# Predictions of a model fitted to DFT for materials that may not exist (not first-principles results)

ML-r2SCAN meta-GGA run on trigonal LaFe2Mo3As2P4 (P3) finished: shear modulus = 83 GPa